Properties predicted by machine learning (not first-principles results)

glassy 29.9Ta₂O₅·58.4TiO₂·11.7GeO₂; ML-DFT-r2SCAN (remark: a learned potential made the glass); static dielectric constant: 20.9
CuHgSeI (Pbam, #55); ML-DFT-r2SCAN; high-frequency dielectric constant ε_∞ (r2SCAN): 7.79
SiTe₂(0001) (P-3m1)/Cs₂PtCl₆(100) (Fm-3m); ML-r2SCAN+rVV10 with HSE06 band edges (remark: this method failed a lab check); n-type Schottky barrier: 1.77 eV
LaSbS₃ (Imm2, #44), for T = 300 K; ML-r2SCAN+rVV10; isotopically pure lattice thermal conductivity: 1.07 W/mK